Learned estimates of DFT results for known or invented materials

Si/MgN$_{0.1}$Te$_{0.86}$ interface by ML-r²SCAN with hybrid band edges (remark: a learned potential made the glass; this method failed a lab check) -> conduction-band edge of Mg$_1$Te$_{0.86}$N$_{0.1}$ above that of Si 1.4 eV
4H-SiC/Si$_{0.9}$In$_{0.1}$O$_{1.67}$N$_{0.19}$ interface by ML-r²SCAN with hybrid band edges (remark: a learned potential made the glass; this method failed a lab check) -> conduction-band edge of Si$_{0.9}$In$_{0.1}$O$_{1.67}$N$_{0.19}$ above that of 4H-SiC 1.6 eV
amorphous Ti0.9Zr0.1Te2 on 4H-SiC by ML-r²SCAN with hybrid band edges (remark: a learned potential made the glass; this method failed a lab check) -> conduction-band edge of Ti$_{0.9}$Zr$_{0.1}$Te$_2$ above that of 4H-SiC 0.3 eV
amorphous TiO2 on Ge by ML-r²SCAN with hybrid band edges (remark: a learned potential made the glass; this method failed a lab check) -> conduction-band edge of TiO$_2$ above that of Ge 1.1 eV
amorphous Si0.6Tb0.4O2.1 on 4H-SiC by ML-r²SCAN with hybrid band edges (remark: a learned potential made the glass; this method failed a lab check; 4f levels left out) -> conduction-band edge of Si$_{0.6}$Tb$_{0.4}$O$_{2.1}$ above that of 4H-SiC 1.9 eV
Si$_3$Ge/MgO interface by ML-r²SCAN with hybrid band edges (remark: a learned potential made the glass; this method failed a lab check) -> conduction-band edge of MgO above that of Si$_3$Ge 1.6 eV
GaN/P$_2$Sn$_2$O$_9$ interface by ML-r²SCAN with hybrid band edges (remark: a learned potential made the glass; this method failed a lab check) -> conduction-band edge of P$_2$Sn$_2$O$_9$ above that of GaN 0.7 eV
SiGe$_3$/Sn$_{0.6}$La$_{0.4}$O$_{1.8}$ interface by ML-r²SCAN with hybrid band edges (remark: a learned potential made the glass; this method failed a lab check) -> conduction-band edge of Sn$_{0.6}$La$_{0.4}$O$_{1.8}$ above that of SiGe$_3$ 0.3 eV
single-layer MoS$_2$/Tb$_2$O$_3$ interface by ML-r²SCAN with hybrid band edges (remark: a learned potential made the glass; this method failed a lab check; 4f levels left out) -> conduction-band edge of Tb$_2$O$_3$ above that of MoS$_2$ 3.3 eV
SiGe$_3$/Si$_{0.7}$Er$_{0.3}$O$_{1.85}$ interface by ML-r²SCAN with hybrid band edges (remark: a learned potential made the glass; this method failed a lab check; 4f levels left out) -> conduction-band edge of Si$_{0.7}$Er$_{0.3}$O$_{1.85}$ above that of SiGe$_3$ 3.4 eV
Ge/P$_{0.7}$Y$_{0.3}$O$_{1.6}$N$_{0.4}$ interface by ML-r²SCAN with hybrid band edges (remark: a learned potential made the glass; this method failed a lab check) -> conduction-band edge of P$_{0.7}$Y$_{0.3}$O$_{1.6}$N$_{0.4}$ above that of Ge 4.0 eV
GaN/P$_{0.7}$Zr$_{0.3}$O$_{2.35}$ interface by ML-r²SCAN with hybrid band edges (remark: a learned potential made the glass; this method failed a lab check) -> conduction-band edge of P$_{0.7}$Zr$_{0.3}$O$_{2.35}$ above that of GaN 3.6 eV
Ge/Si$_{0.8}$Al$_{0.2}$O$_{1.9}$ interface by ML-r²SCAN with hybrid band edges (remark: a learned potential made the glass; this method failed a lab check) -> conduction-band edge of Si$_{0.8}$Al$_{0.2}$O$_{1.9}$ above that of Ge 4.4 eV
amorphous Hf0.8Ti0.2O2 on Ga2AsP by ML-r²SCAN with hybrid band edges (remark: a learned potential made the glass; this method failed a lab check) -> conduction-band edge of Hf$_{0.8}$Ti$_{0.2}$O$_2$ above that of Ga$_2$AsP 1.1 eV
4H-SiC/Zr$_{0.6}$Lu$_{0.4}$O$_{1.8}$ interface by ML-r²SCAN with hybrid band edges (remark: a learned potential made the glass; this method failed a lab check) -> conduction-band edge of Zr$_{0.6}$Lu$_{0.4}$O$_{1.8}$ above that of 4H-SiC 0.4 eV
single-layer WS$_2$/Sc$_{0.8}$Zr$_{0.2}$O$_{1.6}$ interface by ML-r²SCAN with hybrid band edges (remark: a learned potential made the glass; this method failed a lab check) -> conduction-band edge of Sc$_{0.8}$Zr$_{0.2}$O$_{1.6}$ above that of WS$_2$ 2.2 eV